Output of a DFT surrogate for materials that may not exist.

lead scandium aluminum sulfide (PbScAlS4) [P21] was studied in ML-r2SCAN meta-GGA, where its predicted volume deformation potential of the band gap aV equals 2.1 eV.

Within ML-r2SCAN+rVV10, Sr2MgSe3 [Cmc21] is found to have a predicted volume deformation potential of the band gap aV of 0.0 eV.

SrCrB3O7 [Cmme] was studied in ML-r2SCAN+U, where its predicted volume deformation potential of the band gap aV equals -2.6 eV.

Within ML-r2SCAN meta-GGA, Te5Si11 [P1] is found to have a predicted volume deformation potential of the band gap aV of 2.0 eV.

barium copper magnesium fluoride (BaCuMg2F8) [Cmmm] was studied in ML-r2SCAN+U, where its predicted volume deformation potential of the band gap aV equals 0.6 eV.

Within ML-r2SCAN+U, FrMnAlF6 [Imma] is found to have a predicted volume deformation potential of the band gap aV of -0.4 eV.

N10H10F2S2 [P-1] was studied in ML-r2SCAN+rVV10, where its predicted volume deformation potential of the band gap aV equals 0.7 eV.

Within ML-r2SCAN meta-GGA, sodium orthoantimonate (Na3SbO4) [P2/c] is found to have a predicted volume deformation potential of the band gap aV of -4.8 eV.

Within ML-r2SCAN meta-GGA, sodium barium iridium hydride (NaBaIrH6) [F-43m] is found to have a predicted volume deformation potential of the band gap aV of -0.6 eV.

Within ML-r2SCAN+U, CdCoMn3O8 [C2/m] is found to have a predicted volume deformation potential of the band gap aV of 1.3 eV.

gold titanium fluoride (AuTiF6) [C2/m] was studied in ML-r2SCAN+U, where its predicted volume deformation potential of the band gap aV equals 0.1 eV.